At the ML-HSE06 level, InO3Si(10-10) surface (P-31m, No. 162) (from the bulk band edges) shows a VBM depth below vacuum of 7.73 eV. According to ML-HSE06, the (010) surface of C8H8CuN6O4 (P21/c) (from the bulk band edges) has a VBM depth below vacuum of 7.10 eV. At the ML-HSE06 level, NaPrTe2(1 0 0) surface (I41/amd, No. 141) (from the bulk band edges) (remark: 4f levels left out) shows a VBM depth below vacuum of 5.13 eV. According to ML-r2SCAN, the (010) surface of Gd4Zr3O12 (Amm2) (from the bulk band edges) has a VBM depth below vacuum of 5.54 eV. At the ML-r2SCAN level, C3Ca3GaN7(1 0 0) surface (Cc, No. 9) (from the bulk band edges) shows a VBM depth below vacuum of 5.08 eV. At the ML-HSE06 level, NiPt3S4(0 0 1) surface (P42/m, No. 84) (from the bulk band edges) shows a VBM depth below vacuum of 6.16 eV. According to ML-HSE06, scandium niobate(0 1 0) surface (P2/c, No. 13) (from the bulk band edges) has a VBM depth below vacuum of 8.07 eV. According to ML-r2SCAN+rVV10, gallium(III) sulfide(2 0 -1) surface (P21, No. 4) (from the bulk band edges) has a VBM depth below vacuum of 6.35 eV.